Estimates from a network trained on simulations for possibly hypothetical materials (not simulated directly):

[ML-HSE06] AgGdMo2O14Sr in P-1: electronic contribution to the dielectric constant = 3.75
[ML-HSE06] CdIn2Na2S8Zn3 in P1: electronic contribution to the dielectric constant = 4.60
[ML-r²SCAN and r²SCAN+rVV10] Ag2SSe2Te in Cc: electronic contribution to the dielectric constant = 12.0
[ML-r²SCAN+U+rVV10 and HSE06] Rb4MnCl6 in R-3c: electronic contribution to the dielectric constant = 2.52
[ML-r2SCAN] AcZrAsO6 in P-31c: electronic contribution to the dielectric constant = 3.81
[ML-HSE06] MgV2O6 in C2/c: electronic contribution to the dielectric constant = 3.42
[ML-HSE06] RhS8Sr4Ta in Cmmm: electronic contribution to the dielectric constant = 6.71
[ML-r²SCAN+U and HSE06] Gd3O12Y5 in P1: electronic contribution to the dielectric constant = 3.62
[ML-HSEsol] K4LiSn8SBr19 in P1: electronic contribution to the dielectric constant = 4.44
[ML-HSE06] H3LiMg in Pm-3m: electronic contribution to the dielectric constant = 3.76
[ML-HSE06] pyrochlore terbium pyrogermanate: electronic contribution to the dielectric constant = 3.92
[ML-r²SCAN and r²SCAN+rVV10] H3KS2 in Cmc21: electronic contribution to the dielectric constant = 2.78